ML estimates for materials that may not exist (not simulated directly)

Zr4RhZn in R3m / ML-r2SCAN meta-GGA / mass per unit volume 7.4 g/cm³
BaCaO₈U₂ in R3̄m, No. 166 / ML-r2SCAN+SOC / linear spin-splitting coefficient for holes 0.000 eV Å
Cu₄Sc₅Se in Immm, No. 71 / ML-r2SCAN meta-GGA / localized surface plasmon resonance quality factor −ε_1/ε_2 at 633 nm 0.2
C₆H₇IO₄ in P2₁, No. 4 / ML-r2SCAN+SOC / electronic band gap at the r2SCAN+SOC level 3.7 eV
CuRh2Zn3 in P-3m1 / ML-r2SCAN meta-GGA / mean imaginary part of the interband dielectric function from 800 to 2500 nm 32
GeIn₂Pb in P4/mmm, No. 123 / ML-r2SCAN meta-GGA / reflectance at 650 nm 82 %
N₂Sc₃Sn₂ in P2₁/m, No. 11 / ML-r2SCAN+rVV10 / RMS Fermi velocity 7.2 ×10⁵ m/s
Al₂BaMgSn in Imm2, No. 44 / ML-r2SCAN meta-GGA / maximum ρλ over the transport axes 61 ×10⁻¹⁶ Ω m²
Fe₃Ga₂Lu₃Sb₂ in I4₁/a, No. 88 / ML-r2SCAN meta-GGA / ω_max 248 cm-1
Cu₄F₁₁H₁₂N₃ in C2, No. 5 / ML-r2SCAN+U shifted to the HSE06 gap / optical anisotropy Δn (589 nm) 0.04
yttrium gallium borate in R32, No. 155 / ML-r2SCANh / estimated minimum direct band gap 6.8 eV
Mg₃N₄SrTi in I4₁/a, No. 88, Zn_Mg defect / ML-DD-RSH-CAM (remark: further charges may be stable) / trap depth E_c − E_t (0/1-) 0.3 eV